Estimated by a model fitted to DFT

Formula  Symmetry  System  Functional  Result
α-Al2O3  -  Sn replacing an Al atom next to Te substituting for O  ML-HSE06  binding energy (positive if they attract) (between neutral defects) 0.62 eV
rhombohedral perovskite LaAlO3  -  single Mg atom replacing La and K at a site normally held by La side by side  surrogate HSE06  stabilization energy of the pair in K_La(-1) + Mg_La(-1) → K_La–Mg_La(-2) 0.47 eV
2H-WS2  P63/mmc  substitutional C on the S site and substitutional Mg on the W site side by side  ML-estimated HSE06  complex binding energy for total charge 0 1.16 eV
diamond cubic Si  -  single Mn interstitial and interstitial Mn side by side  estimated HSE06  binding energy (attraction positive) for Mn_i(0) + Mn_i(0) → Mn_i–Mn_i(0) 1.13 eV